Estimates, from a fitted model

Columns: ML-estimated Young's modulus [GPa]; ML-estimated total thermal conductivity [W/m·K]; ML-estimated bulk modulus [GPa]
Ta3Ti5O0.02 | 77 10.8 129
Ti0.87V0.13C | 465 30.2 247
La2Hg6S2O15 | 57 1.17 72
Zr3GeC2 | 282 27.0 177
Ti5C8 | 369 29.0 225
Mn0.72Fe0.28Ge0.6 | 160 5.4 94
Nb7Cr6 | 186 49.2 200
AlMn2N2 | 232 13.7 155